Estimates from a network trained on simulations for possibly hypothetical materials (not calculations):

Within ML-r2SCAN, the (01-11) surface of HfGe4Bi5 (P-3m1) is found to have an electron work function of 4.16 eV. Within ML-r2SCAN, the (110) LaRuSi3 surface (I4mm) is found to have an electron work function of 3.96 eV. The (310) surface of La3Pd2Au4 (C2/m) was studied in ML-PBEsol, where its electron work function equals 3.35 eV. the (301) SnTe2 surface (I4/mcm) was studied in ML-r²SCAN+rVV10, where its electron work function equals 4.77 eV.